Surrogate-model predictions

| Formula | Symmetry | Case | Method | Remark | Result |
|---|---|---|---|---|---|
| wurtzite BeO | - | H atom at an interstitial site beside Mg in place of one Be atom | surrogate HSE06 | shallow levels aren't counted | -1/-3 thermodynamic level (from VBM) 9.42 eV |
| diamond | - | N substituting for C as a nearest neighbour of substitutional Co on the C site | surrogate HSE06 | shallow levels aren't counted | transition level above valence band (+1/0) 1.76 eV |
| crystalline InGaZnO4, with Ga and Zn ordered in rows | - | nearest-neighbor pair of a Ga vacancy and Be in place of one In atom | ML-HSE06 | shallow levels aren't counted | E(0/-1) − E_VBM 1.19 eV |
| diamond cubic Si | Fd-3m | I occupying one Si site next to the Si monovacancy | surrogate HSE06 | shallow levels aren't counted | (+1/0) level measured from the valence band maximum 0.82 eV |
| β-Ga2O3 | - | complex of C at an O site and Sc in place of one Ga atom | estimated HSE06 | shallow levels aren't counted | 0/-1 charge-state transition energy above the VBM 3.7 eV |
| α-Al2O3 | - | fluorine replacing an oxygen atom paired with scandium substituting for aluminum | surrogate HSE06 | shallow levels aren't counted | ε(-1/-3) above the valence band maximum 7.59 eV |
| rutile SnO2 | P42/mnm | Mo on Sn's site next to interstitial H | ML-estimated HSE06 | shallow levels aren't counted | transition level for +3/+2 relative to the VBM 1.72 eV |
| bixbyite Sc2O3 | - | substitutional W on the Sc site next to N on the O sublattice | surrogate HSE06 | shallow levels aren't counted | transition level above valence band (+2/+1) 2.94 eV |
| monoclinic HfO2 | - | first-neighbour pair formed by the B_Hf substitutional defect and one Cu atom in an interstitial position | surrogate HSE06 | shallow levels aren't counted | position of the +2/+1 level above the VBM 0.88 eV |
| zircon-type HfSiO4 | - | complex of scandium substituting for silicon and yttrium replacing a hafnium atom | ML-estimated HSE06 | shallow levels aren't counted | transition level above valence band (-1/-2) 1.25 eV |